Estimated by a model fitted to DFT

Formula  Functional  Remark  Result
cubic Mg3NF3(100)/rhombohedral GeTe(11-20) interface  ML-estimated r2SCAN+rVV10  -  work per unit area to separate the interface into two free surfaces 0.37 J/m^2
Pm-3m NbIr3(100) on P-6m2 MoP(0001)  ML-estimated r2SCAN+rVV10  -  work per unit area to separate the interface into two free surfaces 6.15 J/m^2
orthorhombic Pt3Ge2(101)/trigonal Pr2O3(0001) interface  ML-estimated r2SCAN+rVV10  this method failed a lab check: work of separation  work per unit area to separate the interface into two free surfaces 1.3 J/m^2
tetragonal WSi2(001)/bcc V(111) interface  ML-estimated r2SCAN+rVV10  -  work per unit area to separate the interface into two free surfaces 5.05 J/m^2
tetragonal Ta2Ni(110)/cubic Rb2Se(111) interface  ML-estimated r2SCAN+rVV10  this method failed a lab check: work of separation  work per unit area to separate the interface into two free surfaces 0.9 J/m^2
Cc Cu2SnS3(010) on R-3m NaLuS2(10-14)  ML-estimated r2SCAN+rVV10  -  work per unit area to separate the interface into two free surfaces 0.78 J/m^2
MoN(0001) (δ-MoN type) with a Re(0001) overlayer  ML-estimated r2SCAN+rVV10  this method has passed no lab check, and failed one on pairs that react  reversible work per unit area to separate the interface into two free surfaces 4.11 J/m^2
PtCoO2(01−12) (delafossite type) with a CuZn(110) overlayer  ML-estimated r2SCAN+rVV10  this method has passed no lab check, and failed one on pairs that react  reversible work per unit area to separate the interface into two free surfaces 2.33 J/m^2
orthorhombic HfTe5(010)/fcc Rh(110) interface  ML-estimated r2SCAN+rVV10  -  work per unit area to separate the interface into two free surfaces 2.04 J/m^2
I41md NbP(001) on P-3m1 Sc2C(0001)  ML-estimated r2SCAN+rVV10  -  work per unit area to separate the interface into two free surfaces 2.92 J/m^2
cubic ScAl3(110)/tetragonal Ti5Se4(100) interface  ML-estimated r2SCAN+rVV10  -  work per unit area to separate the interface into two free surfaces 1.27 J/m^2
cubic V3Sb(100)/cubic Cs2PtCl6(100) interface  ML-estimated r2SCAN+rVV10  this method failed a lab check: work of separation  work per unit area to separate the interface into two free surfaces 0.55 J/m^2
hexagonal Hf3Al3C5(0001)/orthorhombic TiGe2(010) interface  ML-estimated r2SCAN+rVV10  -  work per unit area to separate the interface into two free surfaces 2.34 J/m^2
tetragonal TiH2(101)/TiSi2(001) (Cmcm) interface  ML-estimated r2SCAN+rVV10  -  work per unit area to separate the interface into two free surfaces 2.39 J/m^2
CaCu5-type YCo5(10-10)/cubic LaPb3(100) interface  ML-estimated r2SCAN+rVV10  -  work per unit area to separate the interface into two free surfaces 2.7 J/m^2
B2 HoMg(100)/cubic SiGe(110) interface  ML-estimated r2SCAN+rVV10  this method failed a lab check: work of separation  work per unit area to separate the interface into two free surfaces 3 J/m^2
tetragonal TaO2(110)/cubic NiMnSb(111) interface  ML-estimated r2SCAN+rVV10  -  work per unit area to separate the interface into two free surfaces 2.14 J/m^2
orthorhombic Cu3Ge(001)/wurtzite-stannite Cu2MgSiSe4(010) interface  ML-estimated r2SCAN+rVV10  this method failed a lab check: work of separation  work per unit area to separate the interface into two free surfaces 0.87 J/m^2
Pnma Ir3Si4(100) on P-3m1 Ti2O(01-11)  ML-estimated r2SCAN+rVV10  -  work per unit area to separate the interface into two free surfaces 3.43 J/m^2
cubic TbHg(111)/bcc Ta(110) interface  ML-estimated r2SCAN+rVV10  -  work per unit area to separate the interface into two free surfaces 2.98 J/m^2
F-43m ErNiSb(110) on F-43m InAs(110)  ML-estimated r2SCAN+rVV10  -  work per unit area to separate the interface into two free surfaces 1.82 J/m^2
fcc Pd(110)/antifluorite Rh2P(110) interface  ML-estimated r2SCAN+rVV10  -  work per unit area to separate the interface into two free surfaces 3.82 J/m^2
AuCu3-type TmIn3(100)/tetragonal CoPt(101) interface  ML-estimated r2SCAN+rVV10  -  work per unit area to separate the interface into two free surfaces 3.11 J/m^2
orthorhombic ZnSb(010)/rhombohedral AgScO2(0001) interface  ML-estimated r2SCAN+rVV10  -  work per unit area to separate the interface into two free surfaces 1.21 J/m^2